These calculated values have been blurred a little, so none is exact.

What does approximate r2SCAN give for the migration barrier along [0 0 1] of He interstitial migration in orthorhombic Si2N2O (charge state 0)? about 0.2 eV.
The predicted E_mig for 3D diffusion for vanadium interstitial migration in ordered zinc blende Si0.5Ge0.5 (charge state +2, unpaired electrons: 3), using approximate r2SCAN, is 1.41 eV.
The table lists the approximate HSE06 migration barrier within the (0 0 1) plane for Si-vacancy-assisted migration of Si-site B in 4H-SiC (charge state -2, unpaired electrons: 3) as 3.42 eV.
[approximate r2SCAN] The E_mig for 3D diffusion for Ru migration by the interstitial mechanism in LiTaO3 (R3c, rhombohedral, charge +2) is 3.2 eV.
Here the E_mig for 3D diffusion for Mn interstitial migration in gallium arsenide GaAs (charge state +1, unpaired electrons: 4) is given by approximate r2SCAN as about 0.47 eV.
When Pt interstitial migration in zinc blende BAs (charge state 0) is treated with approximate r2SCAN, the E_mig for 3D diffusion is 0.9 eV.
[approximate r2SCAN] The E_mig for 3D diffusion for Hf interstitial migration in tetragonal SrTiO3 (charge state +4) is about 2.61 eV.
We consider Si interstitial migration in rhombohedral LiTaO3 (charge state +4), for which the approximate r2SCAN E_mig for 3D diffusion is 2.71 eV.
Question: For Ru interstitial migration in α-quartz GeO2 (charge state +2, unpaired electrons: 2) (remark: If the spin changes on the way, to 4 unpaired electrons, the barrier in r2SCAN could be as low as 0.44 eV; If the spin changes on the way, to 4 unpaired electrons, the barrier in HSE06 could be as low as 0.42 eV), what is the migration barrier along [0 0 1] in approximate r2SCAN? Answer: 0.4 eV.
The approximate r2SCAN E_mig for 3D diffusion for Ta interstitial migration in zinc blende BAs (charge state +1) is 3.3 eV.
